## CsCaRhF6 [Imma]
ML-r2SCAN results
B0: 50.9 GPa

## Mg14GaSb [Amm2]
ML-r2SCAN results
B0: 42.1 GPa

## Co13Pd3 [Amm2]
ML-r2SCAN results
B0: 204 GPa

## Co2ZnSbO6 [Fm-3m]
ML-r2SCAN results
B0: 190 GPa

## Dy3HfN4 [Cmmm]
ML-r2SCAN results
B0: 203 GPa

## LaYAuIr2 [I-4m2]
ML-r2SCAN results
B0: 122 GPa

## Sc17Ga7ReO8 [P21/m]
ML-r2SCAN results
B0: 113 GPa

## Al7Pt9 [P-4m2]
ML-r2SCAN results
B0: 200 GPa

## Bi3InSi6O18 [P3]
ML-r2SCAN results
B0: 67 GPa

## Y2CoS [Cmcm]
ML-r2SCAN results
B0: 80 GPa

## Tb4C2N [R-3m]
ML-r2SCAN+rVV10 results
B0: 87 GPa

## Er4Tm5InGa5Pt [Pmm2]
ML-r2SCAN results
B0: 74 GPa

## CdTi(BO3)2 [R-3]
ML-r2SCAN results
B0: 158 GPa

## NaNbO3 [R-3c]
ML-r2SCAN results
B0: 147 GPa

## Sr2Li4HgB2O8 [P21/c]
ML-r2SCAN results
B0: 77 GPa

## Ac9LaAs8S2 [P-3m1]
ML-r2SCAN+rVV10 results
B0: 69 GPa